Surrogate-model predictions

P-6m2 NbN(10-12)/F-43m InAs(110) interface / ML-predicted r2SCAN+rVV10 (remark: this method failed a lab check: work of separation) / work of separation 2.5 J/m²